At the ML-r²SCAN+rVV10 level, rhombohedral Bi2Te2Se (R-3m) shows an average linear thermal expansion coefficient at 300 K of 13.5 ppm/°C. According to ML-r2SCAN meta-GGA, amorphous Ta17.3Zr11.1Al2.5O69.1 (remark: a learned potential made the glass) has a static dielectric constant of 19.2. According to ML-r²SCAN+rVV10 with HSE06 band edges, A15 W (100) on a SnO2 (100) substrate, fit 2 (remark: this method failed a lab check) has an n-SBH of -0.43 eV. According to ML-HSE06 hybrid DFT, the (100) surface of CaSeO4 (Cmcm) (from the bulk band edges) has an E_vac − E_VBM of 9.23 eV. According to ML-r2SCAN meta-GGA, β-Ga2O3 (001) contacted by YRh has an energy per unit interface area of -2.71 J/m2. At the ML-r²SCAN+rVV10 with HSE06 band edges level, the Ga (010)/single-layer GeSe contact (remark: this method failed a lab check) shows an n-SBH of 0.94 eV. At the ML-r2SCAN meta-GGA level, the (1 0 1) surface of tetragonal LiGaO2 (lithium metagallate) (I-42d) shows an E_vac − E_VBM of 5.86 eV. At the ML-r²SCAN+rVV10 level, hexagonal Sr5P3H (P6_3/mcm) shows an effective mass of a hole (m*_h) of 0.316 mₑ. According to ML-HSE06 hybrid DFT, orthorhombic Tc2KCs3F12 (Pbca) has a clamped-ion dielectric permittivity ε(∞) of 2.24. According to ML-r2SCAN meta-GGA, tetragonal AlInSc6 (1 0 1) (P4/mmm) has a work function Φ of 3.31 eV. At the ML-r2SCAN meta-GGA level, hexagonal Si2Ni9B4Rh6 (P-6m2) shows a predicted E_g of 0.00 eV. According to ML-r²SCAN, quasi-harmonic to first order, cubic ZrThS3 (Pm-3m) has a mean linear thermal expansion coefficient at 300 K from r2SCAN of 10.9 ppm/°C.